## V2CuTe2O10 in P-1, #2
ML-r2SCAN+U results
electron DOS mass m_de: 8.5 m₀

## C11H11F3Ag2O4S in P-1, #2
ML-r2SCAN+rVV10 results
electron DOS mass m_de: 4.5 m₀

## SrSiPd2S2O3 in P3, #143
ML-r2SCAN meta-GGA results
electron DOS mass m_de: 2.62 m₀

## C12H17N3O2Zn in Pc, #7
ML-r2SCAN+rVV10 results
electron DOS mass m_de: 7.0 m₀

## AlScSe3 in C2/m, #12
ML-r2SCAN meta-GGA results
electron DOS mass m_de: 1.42 m₀

## GaAlZnTeSe3 in P1, #1
ML-r2SCAN+rVV10 results
electron DOS mass m_de: 0.247 m₀

## Li2TlAlS4 in I-4
ML-r2SCAN+rVV10 results
electron DOS mass m_de: 0.45 m₀

## Be2MnCaRb3F13 in P-1, #2
ML-r2SCAN+U results
electron DOS mass m_de: 21.9 m₀

## MoNb4Ba7O20 in P3m1, #156
ML-r2SCAN+rVV10 results
electron DOS mass m_de: 4.3 m₀

## Cu3YO3 in Pccn, #56
ML-r2SCAN meta-GGA results
electron DOS mass m_de: 1.33 m₀

## BeGeN2 in I-42d, #122
ML-r2SCAN+rVV10 results
electron DOS mass m_de: 0.60 m₀

## GaYCs2Br6 in P2_1/c, #14
ML-r2SCAN+rVV10 results
electron DOS mass m_de: 2.03 m₀

## Cu2LiSbTe4 in I-42m, #121
ML-r2SCAN meta-GGA results
electron DOS mass m_de: 0.73 m₀

## AlLaNa2O4 in I-4, #82
ML-r2SCAN+rVV10 results
electron DOS mass m_de: 0.52 m₀

## ThSnBa2O6 in Fm-3m, #225
ML-r2SCAN meta-GGA results
electron DOS mass m_de: 0.45 m₀

## Ba10(PO4)6S in P-3
ML-r2SCAN meta-GGA results
electron DOS mass m_de: 1.43 m₀

## TiGeTeSe3 in Cmc21
ML-r2SCAN+rVV10 results
electron DOS mass m_de: 1.64 m₀

## Lu12Ga2Mg3O24 in I-4m2, #119
ML-r2SCAN meta-GGA results
electron DOS mass m_de: 0.42 m₀

## Al2BaSe4 in Cccm, #66
ML-r2SCAN+rVV10 results
electron DOS mass m_de: 0.59 m₀

## ReKO4 in P2_1/c, #14
ML-r2SCAN+rVV10 results
electron DOS mass m_de: 9.7 m₀

## C12H16Zr3O2 in C2/c, #15
ML-r2SCAN+rVV10 results
electron DOS mass m_de: 7.8 m₀

## Sn2InBiSe5 in Cmc2_1, #36
ML-r2SCAN+rVV10 results
electron DOS mass m_de: 0.63 m₀

## ZnGeSiO5 in R3, #146
ML-r2SCAN meta-GGA results
electron DOS mass m_de: 0.41 m₀

## CaVTiP3O12 in R3c, #161
ML-r2SCAN meta-GGA results
electron DOS mass m_de: 14.4 m₀

## HgRb2Si in Cmcm, #63
ML-r2SCAN meta-GGA results
electron DOS mass m_de: 0.93 m₀

## TlSeO2F in P2_1/m, #11
ML-r2SCAN meta-GGA results
electron DOS mass m_de: 2.27 m₀

## Ba2OSe in Pmmn
ML-r2SCAN meta-GGA results
electron DOS mass m_de: 0.68 m₀

## NaLiMg8P6 in P4/mmm
ML-r2SCAN+rVV10 results
electron DOS mass m_de: 0.58 m₀

## YNaCl6 in P1, #1
ML-r2SCAN+rVV10 results
electron DOS mass m_de: 11.0 m₀

## Y2NCl3 in C2/m, #12
ML-r2SCAN+rVV10 results
electron DOS mass m_de: 2.21 m₀

## Rb2NaYbF6 in Fm-3m
ML-r2SCAN meta-GGA results
electron DOS mass m_de: 21.8 m₀

## MoCr2Zn2CaO11 in C2/c, #15
ML-r2SCAN+U results
electron DOS mass m_de: 6.3 m₀